The (0001) surface of MnAu11Bi6Sb12Te6 (P3) was studied in an ML model of the study of adsorption in HSE06+D4 (starting from r²SCAN's structures), where its E_ads of HCOO (HSE06+D4) equals -0.8 eV.

the Mo₃O(11-21) surface (P6₃22) was studied in ML-BEEF-vdW, on RPBE's structures, where its E_ads(O) from BEEF-vdW equals -1.8 eV.

the In₃Ni₂Tl₂(001) surface (P2/m) was studied in ML-r²SCAN, where its DFT-r2SCAN adsorption energy of atomic hydrogen equals 0.2 eV.

Within an ML model of the study of adsorption in HSE06 (starting from r²SCAN's structures), the Na₃YSi₆O₁₅(310) surface (C2) is found to have a F adsorption energy (HSE06) of 0.1 eV.